Estimated by a model fitted to DFT

| Crystal | Method | Remark | Work of separation [J/m²] |
|---|---|---|---|
| Pa-3 ZnSe2(100) on Pa-3 MgSe2(110) | estimated r2SCAN+rVV10 | - | 0.44 |
| P63/mmc C(0001) on Immm RbO(011) | estimated r2SCAN+rVV10 | this method failed a lab check: work of separation | 0.27 |
| In(101) on a Zn(0001) substrate | estimated r2SCAN+rVV10 | - | 0.99 |
| Cs2ZrCl6(100) on a K2PtCl4(001) substrate | estimated r2SCAN+rVV10 | - | 0.49 |
| ZrSiS(001) on a Cu2ZnSnSe4(001) substrate | estimated r2SCAN+rVV10 | this method failed a lab check: work of separation | 0.47 |
| TaGe2(10-11) on an Er(10-10) substrate | estimated r2SCAN+rVV10 | - | 3.33 |
| Mo(110) bonded to Ti-terminated Ti2GaC(0001) | estimated r2SCAN+rVV10 | this method has passed no lab check, and failed one on pairs that react | 5 |
| Ag2BaS2(0001) on a Sb2Te2Se(0001) substrate | estimated r2SCAN+rVV10 | - | 0.59 |